Estimates, from a fitted model

# ML-estimated κ_L [W/m·K]; ML-estimated formation enthalpy [eV/atom]
MoGa2 (P6422) is 4.2, -0.17
K$_{2}$Mn$_{3}$Ga$_{3}$SbAu is 2.4, -0.30
Cs0.004Bi2Te3Cu0.006 is 1.1, -0.17
BaNiSiS$_{4}$ is 2.1, -1.28
ScIrSn is 4.9, -0.88
Ca$_{5}$Ga$_{2}$Sb$_{6}$ is 1.2, -0.85
MgPr(ScSb)2 is 3.8, -0.92
CaNi$_{1.91}$Co$_{0.06}$As$_{2}$ is 3.6, -0.68
Ca$_{3}$GaP$_{3}$ is 2.5, -1.15
trigonal CaMg$_{2}$P$_{2}$ (P$\bar{3}$m1, No. 164) is 5.9, -1.12
KTl$_{7}$S$_{4}$ is 0.56, -0.46
cubic Ca$_{0.98}$Fe$_{4}$Sb$_{12.03}$Bi$_{0.05}$ (Im$\bar{3}$, No. 204) is 1.6, -0.18
Ce0.445La0.445Os4Sb12.02 is 1.6, -0.25
Na$_{6}$Zn$_{3}$Sb$_{2}$Se$_{9}$ is 0.70, -0.89
Ca2.34Dy1.66Bi3 is 1.6, -1.00
Ce$_{3}$HfPb$_{5}$ is 1.7, -0.61
hexagonal K$_{2}$Rh$_{12}$As$_{7}$ (P$\bar{6}$, No. 174) is 3.3, -0.51
TeRuN2 is 17, 0.27
SnCdSb$_{2}$ is 2.7, -0.05
Na$_{3}$Nb$_{2}$Ag$_{3}$Se$_{8}$ is 0.70, -0.75
Sb2OsS is 4.8, -0.31